Surrogate-model predictions

[ML-r2SCAN+rVV10] Fm-3m Au(111) on Fm-3m Co2MnGa(111): ideal work of separation (W_sep) = 3.22 J/m²